Estimated by a model fitted to DFT

P-3m1 Ba5Ta4O15(0001) on I41/amd BaCu2O2(100) by estimated r²SCAN+rVV10 → work of interfacial separation 1 J/m^2
D03 Fe3Al(100)/rhombohedral TlErS2(0001) junction by estimated r²SCAN+rVV10 (remark: this method failed a lab check: work of separation) → work of interfacial separation 0.85 J/m^2
cubic TaIr3(111)/cubic ZrO2(111) junction by estimated r²SCAN+rVV10 (remark: this method failed a lab check: work of separation) → work of interfacial separation 1.67 J/m^2
kagome CoSn(10-10)/orthorhombic ScGe(001) junction by estimated r²SCAN+rVV10 → work of interfacial separation 2.57 J/m^2
R-3m YOF(0001) on R-3m Bi2Te2Se(0001) by estimated r²SCAN+rVV10 → work of interfacial separation 0.24 J/m^2
Pnnm CuSe2(101) on Pnma Cr3C2(001) by estimated r²SCAN+rVV10 → work of interfacial separation 3.17 J/m^2
cubic HfRu(110)/cubic HfO2(110) junction by estimated r²SCAN+rVV10 (remark: this method failed a lab check: work of separation) → work of interfacial separation 2.3 J/m^2
orthorhombic Sr3Sn2O7(100)/cubic AlAs(100) junction by estimated r²SCAN+rVV10 → work of interfacial separation 1.53 J/m^2
cubic TaN(100)/orthorhombic RuAs2(101) junction by estimated r²SCAN+rVV10 (remark: this method failed a lab check: work of separation) → work of interfacial separation 2.7 J/m^2
fcc Al(111)/orthorhombic Y3Ge5(010) junction by estimated r²SCAN+rVV10 → work of interfacial separation 1.52 J/m^2
Pnma Ni3B(001) on Pm-3m TlCl(110) by estimated r²SCAN+rVV10 (remark: this method failed a lab check: work of separation) → work of interfacial separation 1.32 J/m^2
fcc Co(111)/hexagonal Ti5Si3(0001) junction by estimated r²SCAN+rVV10 → work of interfacial separation 4.33 J/m^2
antiperovskite Ti3AlN(100)/CsCl-type PrCd(100) junction by estimated r²SCAN+rVV10 → work of interfacial separation 2.16 J/m^2
WC-type ZrTe(10-11)/tetragonal HfH2(112) junction by estimated r²SCAN+rVV10 → work of interfacial separation 2.38 J/m^2
rhombohedral Tl2O(0001)/rock-salt MgO(100) junction by estimated r²SCAN+rVV10 → work of interfacial separation 0.49 J/m^2
I41md NbAs(103) on Pnma SrCaGe(100) by estimated r²SCAN+rVV10 (remark: this method failed a lab check: work of separation) → work of interfacial separation 1.09 J/m^2
rock-salt KI(100)/SiO2(100) (P41212) junction by estimated r²SCAN+rVV10 → work of interfacial separation 1.08 J/m^2
Im-3m Mo(110) on Fd-3m SrPd2(100) by estimated r²SCAN+rVV10 → work of interfacial separation 3.04 J/m^2
fluorite-type PrH2(110)/cubic BAs(110) junction by estimated r²SCAN+rVV10 (remark: this method failed a lab check: work of separation) → work of interfacial separation 1.37 J/m^2
cubic HfW2(111)/cubic MgAg(110) junction by estimated r²SCAN+rVV10 → work of interfacial separation 3.37 J/m^2
hcp Lu(0001)/hexagonal Ni3N(11-21) junction by estimated r²SCAN+rVV10 → work of interfacial separation 4.58 J/m^2
tetragonal TiH2(101)/orthorhombic SrSnO3(001) junction by estimated r²SCAN+rVV10 (remark: this method failed a lab check: work of separation) → work of interfacial separation 2.06 J/m^2
Pnnm Ti2Se(010) on P63mc CdBr2(0001) [4H polytype] by estimated r²SCAN+rVV10 (remark: this method failed a lab check: work of separation) → work of interfacial separation 0.87 J/m^2
Im-3m Cs(110) on P6/mmm MgB2(10-10) by estimated r²SCAN+rVV10 → work of interfacial separation 0.86 J/m^2